This document contains no calculations or measurements, only machine-learned estimates of what each named method would give. Some random noise has been added.

What does surrogate HSE06 hybrid DFT give for the binding energy of the complex (energy released on pairing) for neutral defects of a Te-on-O substitution paired with a N-on-O substitution in beta-Ga₂O₃ (C2/m, No. 12)? 0.6 eV.
Note on a substitutional Mn impurity at the La site adjacent to an interstitial Au atom in hexagonal lanthanum sesquioxide (#164): E_b (neutral pair from neutral constituents, energy released on pairing) with surrogate HSE06 hybrid DFT is 2.4 eV.
The table lists the surrogate HSE06 hybrid DFT pair binding energy for the Li_W substitutional defect and the F-on-S substitution in adjacent positions in the single-layer WS₂ lattice (remark: all defects neutral) as 2.7 eV.
Using surrogate HSE06 hybrid DFT, we find that the pair binding energy (neutral charge states, negative if unbound) for the nearest-neighbour configuration of the Br_Se substitutional defect and a single Sc atom replacing W in single-layer WSe₂ is about 2.02 eV.
The table lists the surrogate HSE06 hybrid DFT binding energy of the complex for neutral pair from neutral constituents (isolated defects minus complex) for a S–Cr defect pair (S_{O}–Crᵢ) in monoclinic HfO₂ (P2₁/c) as about 0.61 eV.
The surrogate HSE06 hybrid DFT data give the binding energy (isolated defects minus complex) for neutral pair from neutral constituents for the (Moᵢ + Auᵢ) complex in cassiterite (stannic oxide) as about 1.9 eV.
